the interface of β-(AlxGa1−x)2O3 (x = 0.75) with β-Ga2O3, pseudomorphic on β-Al0.5In0.25Ga1.25O3(−201) was studied in an ML model of a dielectric-dependent hybrid+SOC (remark: this method failed a lab check), where its barrier height for electrons going from β-Al1.5Ga0.5O3 to β-Ga2O3 equals -1.2 eV. Within an ML model of a dielectric-dependent hybrid+SOC, the interface of CaSnO3 with AgTaxSb1−xO3 (x = 0.25), pseudomorphic on SrTiO3(001) (remark: this method failed a lab check) is found to have a barrier height for electrons going from CaSnO3 to AgTa0.25Sb0.75O3 of -1.8 eV. Within an ML model of a dielectric-dependent hybrid+SOC, the interface of SrSnO3 with CaSnO3, pseudomorphic on NaNbO3(001) (remark: this method failed a lab check) is found to have a barrier height for electrons going from SrSnO3 to CaSnO3 of 0.4 eV. Within an ML model of a dielectric-dependent hybrid+SOC, BaSnO3/LaScO3 on SrHfO3(001) (remark: this method failed a lab check) is found to have a barrier height for electrons going from BaSnO3 to LaScO3 of 3.4 eV. Within an ML model of a dielectric-dependent hybrid+SOC, NaTaO3/NaNbO3 on Ba0.5Pb0.5Zr0.5Ti0.5O3(001) (remark: this method failed a lab check) is found to have a barrier height for electrons going from NaTaO3 to NaNbO3 of -0.7 eV. Within an ML model of a dielectric-dependent hybrid+SOC, the interface of KxNa1−xNbO3 (x = 0.5) with NaTaO3, pseudomorphic on SrTiO3(001) (remark: this method failed a lab check) is found to have a barrier height for electrons going from K0.5Na0.5NbO3 to NaTaO3 of 1.0 eV. Within an ML model of a dielectric-dependent hybrid+SOC, the interface of SrxCa1−xHfO3 (x = 0.5) with KTaO3, pseudomorphic on KNbO3(001) (remark: this method failed a lab check) is found to have a barrier height for electrons going from Sr0.5Ca0.5HfO3 to KTaO3 of -2.5 eV. Within an ML model of a dielectric-dependent hybrid+SOC, NaTaO3/K0.5Na0.5Ta0.25Nb0.75O3 on SrTiO3(001) (remark: this method failed a lab check) is found to have a barrier height for electrons going from NaTaO3 to K0.5Na0.5Ta0.25Nb0.75O3 of -0.9 eV. Within an ML model of a dielectric-dependent hybrid+SOC, SrHfO3/Sr0.5Ca0.5Hf0.25Sn0.75O3 on SrZr0.5Ti0.5O3(001) (remark: this method failed a lab check) is found to have a barrier height for electrons going from SrHfO3 to Sr0.5Ca0.5Hf0.25Sn0.75O3 of -1.2 eV. Within an ML model of a dielectric-dependent hybrid+SOC, the interface of SrSnO3 with Sr0.5Pb0.5Sn0.25Ti0.75O3, pseudomorphic on La0.5Bi0.5ScO3(001) (remark: this method failed a lab check) is found to have a barrier height for electrons going from SrSnO3 to Sr0.5Pb0.5Sn0.25Ti0.75O3 of -0.1 eV. Within an ML model of a dielectric-dependent hybrid+SOC, the interface of β-Al0.25In0.25Ga1.5O3 with β-ScInxGa1−xO3 (x = 0.5), pseudomorphic on β-Al1.25Ga0.75O3(−201) (remark: this method failed a lab check) is found to have a barrier height for electrons going from β-Al0.25In0.25Ga1.5O3 to β-ScIn0.5Ga0.5O3 of 0.4 eV. Within an ML model of a dielectric-dependent hybrid+SOC, KNbO3/SrSn0.5Ti0.5O3 on La0.5Bi0.5AlO3(001) (remark: this method failed a lab check) is found to have a barrier height for electrons going from KNbO3 to SrSn0.5Ti0.5O3 of 2.1 eV. the interface of SrZrO3 with BaxSr1−xZrO3 (x = 0.5), pseudomorphic on SrSn0.75Ti0.25O3(001) was studied in an ML model of a dielectric-dependent hybrid+SOC (remark: this method failed a lab check), where its barrier height for electrons going from SrZrO3 to Ba0.5Sr0.5ZrO3 equals -0.4 eV. Within an ML model of a dielectric-dependent hybrid+SOC, KTa0.25Nb0.75O3/KNbO3 on Sr0.5Pb0.5TiO3(001) (remark: this method failed a lab check) is found to have a barrier height for electrons going from KTa0.25Nb0.75O3 to KNbO3 of -0.1 eV. BiAlO3/SrTiO3 on CaTiO3(001) was studied in an ML model of a dielectric-dependent hybrid+SOC (remark: this method failed a lab check), where its barrier height for electrons going from BiAlO3 to SrTiO3 equals 0.1 eV. Ca0.5Pb0.5HfO3/K0.5Ag0.5Ta0.25Nb0.75O3 on Ba0.5Pb0.5TiO3(001) was studied in an ML model of a dielectric-dependent hybrid+SOC (remark: this method failed a lab check), where its barrier height for electrons going from Ca0.5Pb0.5HfO3 to K0.5Ag0.5Ta0.25Nb0.75O3 equals -2.3 eV.